{"compound": "Pd4Zn", "space_group": "I4/m", "method": "ML-r2SCAN, quasi-harmonic to first order", "mean linear thermal expansion at 300 K by r2SCAN [10⁻⁶/K]": 13.1}